Formula & Method & Remark & Result \\
\hline
CdS/Hg$_{0.5625}$Zn$_{0.4375}$S$_{0.8125}$Te$_{0.1875}$ heterojunction grown on In$_{0.125}$Ga$_{0.875}$As(001) & ML-HSE06+SOC & this method failed a lab check & conduction band lineup (Hg$_{0.5625}$Zn$_{0.4375}$S$_{0.8125}$Te$_{0.1875}$ measured from CdS) -0.4 eV \\
Ga$_{0.5625}$In$_{0.4375}$As/GaSb$_{0.375}$As$_{0.625}$ heterojunction grown on InP(110) & ML-HSE06+SOC & this method failed a lab check & conduction band lineup (GaAs$_{0.625}$Sb$_{0.375}$ measured from In$_{0.4375}$Ga$_{0.5625}$As) 0.3 eV \\